Estimates, from a fitted model

# ML-estimated high-frequency dielectric constant; ML-estimated bandgap [eV]; ML-estimated bulk modulus [GPa]
Rb2Ni3Te4 is 8.1 0.61 21.8
Fe0.91In0.09N is 13.8 0.39 170
Al4AsO8 (C2/m) is 2.90 6.19 166
Sr2Mg2Fe12O22 is 4.83 1.98 151
Ba2SrTe3 is 5.4 3.23 33.3
Mg2Bi3Pb2F21 is 2.64 3.92 41.4
Mn2S3O8 (P63mc) is 2.96 4.61 39.7
KGaS2 is 4.07 3.65 31.5
ReI2 is 7.1 1.79 20.5
Na0.3Rb0.7Br is 2.42 6.76 15.4
CsVSO6 is 3.07 2.47 28.7
COBr2 (P21/c) is 3.11 4.49 7.3
Ag0.97Rb0.03Br (Fm-3m) is 4.55 2.65 37.4
NdIn3N4 is 7.2 1.36 140
MnS6Y2Zn (P21/c) is 6.7 1.92 70
Al0.56In0.03Ga0.41O0.01N0.99 is 4.49 4.40 197
CoAl2S4 is 6.2 1.95 67
SrTa3Br17 is 4.18 2.64 11.0
NdCu3Br9 is 4.45 1.90 16.8
GeSn6O8 is 5.2 2.21 36.9
NaNd(RuO3)2 is 8.5 0.22 165
Pr2Ti4O11 is 5.0 3.26 150
Lu2ZnO4 is 3.68 4.60 145
AsF3 is 2.27 6.23 9.1